Estimated by a model fitted to DFT

[surrogate HSE] monoclinic hafnium oxide, hafnium-site tungsten neighboring a copper interstitial defect (W_{Hf}–Cu_{i}) (remark: shallow levels aren't counted): (−1/−2) defect level above the top of the valence band = 5.02 eV